Estimated by a model fitted to DFT

Compound & Symmetry & System & Theory & Result \\
\hline
SiC & P63mc & Sc migration by the vacancy mechanism, 4H, on C's site, paired with a vacancy of C, charge -2 & surrogate r2SCAN & migration enthalpy 4.55 eV \\
InGaAs2 & - & +4 state of Hf in interstitial configuration, ordered zinc-blende & estimated r2SCAN & kinetic barrier to long-range diffusion 1.72 eV \\